Estimated by a model fitted to DFT

Calculations on the P4/mbm Hf3Ge2 (110)/Fm-3m Al (111) interface with ML-r2SCAN+rVV10 yield a work of separation of 2.91 J/m².
With ML-r2SCAN+rVV10, we obtain for the P4/mmm CoPt (100)/Pnma PdGe (111) interface a work of separation of 3.47 J/m².